Calculated results with some random noise added

[approximate hybrid DFT (HSE06)] m-hafnium(IV) oxide, copper at an interstitial site neighboring silicon substituting for hafnium: transition level above valence band (+2/+1) = 2.78 eV
[approximate hybrid DFT (HSE06)] HfSiO4 [I41/amd], vacancy of Hf next to interstitial H (remark: v_Hf(-4) may not be converged): binding energy (positive if they attract) (v_Hf(-4) + H_i(+1) → v_Hf–H_i(-3)) = 3.43 eV
[approximate DFT (r2SCAN)] LaAlO3 [R-3c], Ca migration by the interstitial mechanism, rhombohedral, charge +2: migration barrier (along [1 2 -1]) = 1.28 eV
[approximate hybrid DFT (HSE06)] alpha-quartz SiO2 [P3221], Hf on Si's site next to S on O's site (remark: the host may rearrange around Hf_Si–S_O(+2)): transition level above valence band (+2/+1) = 1.19 eV
[approximate hybrid DFT (HSE06)] Al2O3 [C2/m], Sn migration by the interstitial mechanism, θ-phase, charge 0: migration barrier (along [0 1 0]) = 0.33 eV
[approximate hybrid DFT (HSE06)] hafnium zirconate [Pc], hydrogen at an interstitial site neighboring tungsten substituting for hafnium, an ordered alloy: transition level above valence band (+1/0) = 4.05 eV
[approximate hybrid DFT (HSE06)] cubic diamond (carbon), hydrogen at an interstitial site neighboring phosphorus on a lattice site (remark: P_C–H_i(+2) is lower with its parts further apart): binding energy (positive if they attract) (P_C(+1) + H_i(+1) → P_C–H_i(+2)) = -0.94 eV
[approximate DFT (r2SCAN)] SiGe [F-43m], interstitial manganese (Mn_i) diffusion, ordered zinc-blende, q = 0, unpaired electrons: 3: migration barrier (in all three dimensions) = 0.64 eV
[approximate hybrid DFT (HSE06)] zirconium(IV) silicate [I41/amd], aluminum substituting for silicon neighboring aluminum substituting for silicon: binding energy (positive if they attract) (between neutral defects) = 0.39 eV
[approximate hybrid DFT (HSE06)] monoclinic gallium sesquioxide, lithium substituting for gallium neighboring beryllium substituting for gallium (remark: the host may rearrange around Be_Ga–Li_Ga(+2)): binding energy (positive if they attract) (Be_Ga(+1) + Li_Ga(+1) → Be_Ga–Li_Ga(+2)) = 0.49 eV
[approximate hybrid DFT (HSE06)] B1 magnesium monoxide, vacancy on the oxygen sublattice neighboring nitrogen substituting for oxygen: transition level above valence band (+2/+1) = 1.78 eV
[approximate hybrid DFT (HSE06)] zinc-blende gallium monoarsenide [F-43m], zinc substituting for gallium neighboring antisite gallium on the arsenic sublattice: binding energy (positive if they attract) (between neutral defects) = 1.65 eV